ML estimates for possibly hypothetical materials

ML-r²SCAN+rVV10 run on Ba2SrAs2 (space group P-3m1) finished: hole effective mass mp* = 0.5 mₑ
ML-r²SCAN+U run on Ni4P2O9 (space group C2) finished: hole effective mass mp* = 11 mₑ